Co1 S4 Y2 (space group Cm, monoclinic)
functional: ML-r²SCAN
electron effective mass: 2.1 m0